# Properties predicted by machine learning for real and hypothetical materials (not first-principles results)

an ML model of a learned potential predicts that amorphous Si0.89Al0.11OxNy (N/(N+O) = 0.07) has a specific mass of 2.31 g cm⁻³.
an ML model of a learned potential gives amorphous Ti0.67Si0.33OxNy (N/(N+O) = 0.17) a specific mass of 3.64 g cm⁻³.
an ML model of a learned potential predicts that amorphous Ge45Sb22Se6Te27 has a specific mass of 5.42 g cm⁻³.
an ML model of a learned potential gives amorphous Ta55Si45 oxide a specific mass of 4.72 g cm⁻³.
an ML model of a learned potential gives amorphous As28Ge45Se14Te13 a specific mass of 4.93 g cm⁻³.
an ML model of a learned potential gives amorphous Si75Ta25 oxynitride with 18% N a specific mass of 3.69 g cm⁻³.
an ML model of a learned potential gives amorphous Mg0.55Si0.34Ta0.11O1.505 a specific mass of 3.57 g cm⁻³.
an ML model of a learned potential gives amorphous Ga11S46Sb5Te38 a specific mass of 4.38 g cm⁻³.
an ML model of a learned potential gives amorphous As50Ge6S17Se27 a specific mass of 3.94 g cm⁻³.
an ML model of a learned potential predicts that amorphous Ga13S59Se28 has a specific mass of 3.00 g cm⁻³.
an ML model of a learned potential gives amorphous Ga10Si8Te50Se32 a specific mass of 4.85 g cm⁻³.
an ML model of a learned potential predicts that amorphous Sb83La13Ta4 oxynitride with 22% N has a specific mass of 5.39 g cm⁻³.
an ML model of a learned potential gives amorphous Si0.73Sc0.27OxNy (N/(N+O) = 0.4) a specific mass of 2.95 g cm⁻³.
an ML model of a learned potential predicts that amorphous Ga0.81Sr0.1Mg0.09O1.405 has a specific mass of 4.17 g cm⁻³.
an ML model of a learned potential predicts that amorphous S59La21Cd20 oxynitride with 10% N has a specific mass of 4.02 g cm⁻³.
an ML model of a learned potential predicts that amorphous As49Ge17Se24Te10 has a specific mass of 4.62 g cm⁻³.
an ML model of a learned potential gives amorphous Si0.73La0.2Ti0.07O1.9 a specific mass of 3.09 g cm⁻³.
an ML model of a learned potential gives amorphous Si0.58Mg0.42OxNy (N/(N+O) = 0.1) a specific mass of 2.62 g cm⁻³.
an ML model of a learned potential predicts that amorphous Ge42As19Te39 has a specific mass of 5.22 g cm⁻³.
an ML model of a learned potential predicts that amorphous Si0.74Mg0.13Ti0.13O1.87 has a specific mass of 2.36 g cm⁻³.
an ML model of a learned potential predicts that amorphous As65La24Sc11 oxide has a specific mass of 4.40 g cm⁻³.
an ML model of a learned potential predicts that amorphous Mg67Sb16Ta10Al7 oxide has a specific mass of 4.21 g cm⁻³.
an ML model of a learned potential gives amorphous As19Sb32Te49 a specific mass of 5.88 g cm⁻³.
an ML model of a learned potential predicts that amorphous Sb46Ta41La13 oxynitride with 11% N has a specific mass of 6.09 g cm⁻³.
an ML model of a learned potential gives amorphous Ge20Se64Si10Te6 a specific mass of 3.77 g cm⁻³.
an ML model of a learned potential predicts that amorphous Ge17Si10Se73 has a specific mass of 3.62 g cm⁻³.
an ML model of a learned potential gives amorphous Al0.51Sc0.25Si0.24OxNy (N/(N+O) = 0.37) a specific mass of 3.16 g cm⁻³.
an ML model of a learned potential gives amorphous Sc48Y41Ti11 oxynitride with 37% N a specific mass of 4.43 g cm⁻³.
an ML model of a learned potential predicts that amorphous As18Ga19Se50Te13 has a specific mass of 4.67 g cm⁻³.
an ML model of a learned potential predicts that amorphous Ge52Se43Te5 has a specific mass of 4.74 g cm⁻³.
an ML model of a learned potential predicts that amorphous Mg63La37 oxynitride with 30% N has a specific mass of 4.52 g cm⁻³.
an ML model of a learned potential gives amorphous Sc87Ta13 oxide a specific mass of 4.56 g cm⁻³.